Correction: the ML-estimated atomic volume of CrGd$_3$B$_7$ is 11.9 Å³.
Correction: the ML-estimated atomic volume of PbCrK$_2$Cl$_7$ is 28 Å³.
Correction: the ML-estimated atomic volume of Fe$_2$MnTe$_3$ is 24 Å³.
Correction: the ML-estimated atomic volume of AuCoF$_6$ is 13.1 Å³.